Machine-learning estimates, not calculations

[ML-HSE] gallium arsenide, beryllium–chromium complex (Be_{Ga}–Cr_{i}): E_b for Fermi energy at mid-gap (positive = bound) = 0.54 eV
[ML-estimated HSE] zincblende SiGe, germanium–hydrogen complex (Ge_{Si}–H_{i}), an ordered alloy (remark: shallow levels aren't counted): (+1/-1) defect level below the bottom of the conduction band = 0.61 eV